Machine-learning estimates for possibly hypothetical materials (not first-principles results)

ML-r2SCAN+rVV10 run on glassy Ca₀.₆₅Y₀.₃₅O₁.₁₇₅ (remark: a learned potential made the glass) finished: energy of formation from the elements = -3.28 eV/atom